Machine-learning estimates for possibly hypothetical materials

When ZrNi5Si7 (space group P-1, No. 2) is calculated with ML-r²SCAN, the lightness in the CIE L*a*b* color space is 75.9. We ran ML-r²SCAN on ScMnAl4Zn2 (space group R-3m) and found that its lightness in the CIE L*a*b* color space is 80.1. We ran ML-r²SCAN on ZnSr4Al (space group C2/c) and found that its lightness in the CIE L*a*b* color space is 81.6. When NbCuRh (space group Amm2, No. 38) is calculated with ML-r²SCAN, the lightness in the CIE L*a*b* color space is 80.1. We ran ML-r²SCAN on NdTa2Si2 (space group I4/mmm, No. 139) and found that its lightness in the CIE L*a*b* color space is 76.8. When V2MoSc (space group Fm-3m, No. 225) is calculated with ML-r²SCAN, the lightness in the CIE L*a*b* color space is 79.4. When WBeSiC2 (space group P3m1, No. 156) is calculated with ML-r²SCAN, the lightness in the CIE L*a*b* color space is 70.9. We ran ML-r²SCAN on TiPdCuZn (space group I-4m2, No. 119) and found that its lightness in the CIE L*a*b* color space is 75.6. When Pt5In (space group Cmmm, No. 65) is calculated with ML-r²SCAN, the lightness in the CIE L*a*b* color space is 85.2. We ran ML-r²SCAN on InHf4N3 (space group P63/mmc, No. 194) and found that its lightness in the CIE L*a*b* color space is 84.1. When Pd4Cu2Au (space group R-3m, No. 166) is calculated with ML-r²SCAN, the lightness in the CIE L*a*b* color space is 83.1. When Au4Zn3Ir (space group I4/mmm, No. 139) is calculated with ML-r²SCAN, the lightness in the CIE L*a*b* color space is 83.3. We ran ML-r²SCAN on Hf2Cu3Si4Ni (space group P4mm) and found that its lightness in the CIE L*a*b* color space is 78.6. We ran ML-r²SCAN on Ca2Al2Ga2FeRh (space group Pmm2) and found that its lightness in the CIE L*a*b* color space is 78.2. When HfRhRuMg (space group I-4m2, No. 119) is calculated with ML-r²SCAN, the lightness in the CIE L*a*b* color space is 75.0. When Ca2Sn4CuSc3 (space group P-4m2, No. 115) is calculated with ML-r²SCAN, the lightness in the CIE L*a*b* color space is 75.3.